HfIrSb | ML-estimated Debye temperature | 254 K
CeNi4In has an ML-estimated Debye temperature θ_D that is 299 K.
Nd3(Ga3Fe4)2 is characterized by a room-temperature ML-estimated θ_D of 302 K.
In what follows, the ML-estimated characteristic Debye temperature of Ba4LuCd is taken as 119 K.
Product: Ti2Ge
ML-estimated Debye temperature: 703 kelvin